{"compound": "Li5Ho4Si4O16F", "space_group": "I-4", "method": "ML-DFT (r2SCAN)", "(e_31,f²/ε)_max [GPa]": 1.0}
{"compound": "Ti9Al7In2Cu3", "space_group": "Immm", "method": "ML-DFT (r2SCAN)", "real part ε_1 of the complex permittivity for 633 nm light": 0}
{"compound": "MgCrTi(AsO4)3", "space_group": "R3c", "method": "ML-r2SCAN+U and HSE06", "magnitude of d_h [pC/N]": 0.5}
{"compound": "Ir4V2MnPd", "space_group": "C2/m", "system": "neutral vacancy on the iridium sublattice", "method": "ML-DFT (r2SCAN)", "total magnetic moment difference (cell with one vacancy minus perfect cell) [Bohr magnetons]": 0.14}
{"compound": "SrTi4Ag8", "space_group": "I4/mmm", "method": "ML-DFT (r2SCAN)", "interband ε_2 averaged over 800–2500 nm": 39}
{"compound": "Rb3LiCe2S6", "space_group": "C2/m", "method": "ML-DFT (r2SCAN)", "non-SOC r2SCAN band gap [eV]": 1.5}
{"compound": "PrHI2", "space_group": "R3m", "method": "ML-r2SCAN+rVV10 shifted to the HSE06 gap", "ordinary index n_o at 589 nm (E ⊥ c)": 2.4}
{"compound": "Ta2Al2Ti", "space_group": "I4/mmm", "method": "ML-DFT (r2SCAN)", "interband imaginary permittivity ε″ at 1 eV": 35}
{"compound": "CrMnVO4(OH)", "space_group": "P2_12_12_1", "method": "ML-hybrid DFT (HSE06)", "α_e [Å³ per formula unit]": 11}
{"compound": "Ba4AgAuO6", "space_group": "Cmcm", "system": "at 300 K", "method": "ML-DFT (r2SCAN)", "lattice contribution to the thermal conductivity [W/(m K)]": 2.7}
{"compound": "Ba2Ag4SbAs3", "space_group": "P-4m2", "method": "ML-r2SCAN+rVV10", "estimated E_g (with SOC) [eV]": 0.0}
{"compound": "AlGaP2S8", "space_group": "P222", "method": "ML-r2SCAN+rVV10 shifted to the HSE06 gap", "constringence": 21}
{"compound": "YPdSb", "space_group": "F-43m", "method": "ML-DFT (r2SCAN)", "band-gap shift per unit pressure [meV/GPa]": 2}
{"compound": "FeGeRuO6", "space_group": "P4_2nm", "method": "ML-r2SCAN+U", "elastic stiffness C66 [GPa]": 213}
{"compound": "Hg3WO6", "space_group": "P-1", "method": "ML-DFT (r2SCAN)", "ω_LO,max [1/cm]": 876}
{"compound": "FeCr2ScO6", "space_group": "P1", "method": "ML-r2SCAN+U", "elastic modulus (E) [GPa]": 245}
{"compound": "ScRhB", "space_group": "P-62m", "method": "ML-DFT (r2SCAN)", "localized surface plasmon resonance quality factor −ε_1/ε_2 at 633 nm": 0.0}
{"compound": "Ni2ZnF6", "space_group": "P-3m1", "method": "ML-DFT (r2SCAN)", "estimated volumetric deformation potential of the energy gap [eV]": -1.0}
{"compound": "K2SrO2", "space_group": "P-3m1", "method": "ML-DFT (LDA)", "volumetric mass density [g cm⁻³]": 3.4}
{"compound": "ordered Mg0.25Zn0.75O", "space_group": "Pmn2_1", "system": "hydrogen interstitial", "method": "ML-r2SCAN with HSE06 band edges", "remark": "further charges may be stable", "(+1/0) thermodynamic transition level below the conduction band edge [eV]": 0.0}
{"compound": "InSb3", "space_group": "P2_1/m", "method": "ML-DFT (r2SCAN)", "small-sphere absorption in water over the 400–700 nm range [μm²/μm³]": 8.5}
{"compound": "Ho2CoSn2", "space_group": "C2/m", "method": "ML-DFT (r2SCAN)", "product of electrical resistivity ρ and carrier mean free path λ [×10⁻¹⁶ Ω m²]": 40}
{"compound": "B2In4O9", "space_group": "P-3c1", "system": "gallium interstitial", "method": "ML-r2SCAN, against HSE06's band edges", "deepest defect level measured from the nearest band edge [eV]": 0.7}
{"compound": "Ba6V5Ge2S16", "space_group": "Pm", "method": "ML-r2SCAN+rVV10", "volumetric mass density [g cm⁻³]": 4.3}
{"compound": "La3N2", "space_group": "R-3m", "method": "ML-r2SCAN+rVV10", "universal elastic anisotropy (A_U)": 11}
{"compound": "Be2Ge", "space_group": "P-62m", "system": "neutral vacancy on the germanium sublattice, in the germanium-rich limit", "method": "ML-DFT (r2SCAN)", "formation energy before geometry optimization [eV]": 2.5}
{"compound": "Y5Nb3CoSi6", "space_group": "P-62m", "method": "ML-DFT (r2SCAN)", "reflectance at 450 nm [%]": 46}
{"compound": "Mg2Mn2GaSb4S12", "space_group": "P2_1", "method": "ML-DFT (r2SCAN)", "K/G": 1.7}
{"compound": "MgZn2B2Pd3Se6O21", "space_group": "I-42d", "system": "absolute temperature 300 K", "method": "ML-DFT (r2SCAN)", "median τ_ph (heat carriers) [ps]": 16}
{"compound": "TaHPo2", "space_group": "R3m", "method": "ML-r2SCAN+rVV10", "effective mass of electrons along the crystallographic c axis [m0]": 0.4}
{"compound": "Fe3VN4", "space_group": "P-43m", "method": "ML-DFT (r2SCAN)", "P-wave velocity V_P [km s⁻¹]": 6.8}
{"compound": "MgZnSi2As4", "space_group": "I-4", "method": "ML-DFT (r2SCAN)", "index of refraction (n)": 3.2}